Estimated by a model fitted to DFT

According to ML-predicted r²SCAN+rVV10, the Im-3m Na(110)/P4_2/nmc Nb4O5(101) interface has a separation work of 1.2 J m-2.

According to ML-predicted r²SCAN+rVV10, the C2/c YNbO4(010)/I4/mmm La2O2Te(101) interface has a separation work of 0.6 J m-2.